The numbers that follow are not calculations or measurements: all are machine-learned estimates of what the specified method would give. Some random noise has been added.

Surrogate r2SCAN relaxed work of separation (impurity left on the energetically preferred surface) for a layer of TiN(001) on a substrate of OsO2(110) (rutile structure) with 1.0e15 atoms/cm² of Cl sandwiched between them (remark: not checked against measurements): 0.3 J/m2.
Surrogate r2SCAN+rVV10 separation energy per unit area (after relaxation, impurity kept on the side that minimizes the energy) for the Ir(111)-on-LaPO4(001) (monazite structure) interface carrying Mg at 1/4 monolayer coverage (remark: this method failed a lab check: a work of adhesion's change between two substrates): 1.6 J/m2.
The table lists the surrogate r2SCAN work of separation after relaxation for the Pt(111)/MgGa2O4(001) (spinel structure) interface after the addition of 1/4 ML of B (remark: not checked against measurements) as 1.3 J/m².
Question: For Au(111) on SnO2(110) (rutile structure) with Cl at 2/3 monolayer coverage trapped beneath the film (remark: not checked against measurements), what is the work of separation (relaxed, with the impurity staying on whichever surface gives the lower energy) in surrogate r2SCAN? Answer: 0.4 J/m2.
Here the relaxed film-substrate work of separation for the interface between Al(111) and calcium hexaboride-type LaB6(111) containing O at 10.1 atoms per nm² (remark: not checked against measurements) is given by surrogate r2SCAN as about 0.3 J/m².
Surrogate r2SCAN film-substrate work of separation (including relaxation, with the impurity remaining on the surface where it is more stable) for NiAl(110)/N-ended tungsten carbide-type TaN(10-12) with Cl at 0.42 monolayer coverage between film and substrate (remark: not checked against measurements): about 0.4 J/m².
Within surrogate r2SCAN+rVV10, the relaxed work of adhesion for the Cu(001)/aluminium diboride-type ScB2(10-11) interface after the addition of an amount of S equivalent to 0.38 ML (remark: this method has passed no lab check, and failed one on pairs that react) comes to 1.3 J/m2.
Next is the Pt(111)-on-wurtzite-type ZnO(11-20) interface carrying 9.2 atoms of O per square nanometre (remark: not checked against measurements), where surrogate r2SCAN puts the relaxed work of separation (cost per unit area of detaching the film, with the impurity on the more favourable face) at 0.52 J/m2.
When Cu(001) on V2O5(001) (shcherbinaite structure) with Cr impurities at 1.4e15 cm⁻² where the two meet (remark: this method failed a lab check: a work of adhesion's change between two substrates) is treated with surrogate r2SCAN+rVV10, the interfacial work of separation (both surfaces relaxed, impurity retained by the one that binds it more strongly) is 2.6 J/m².
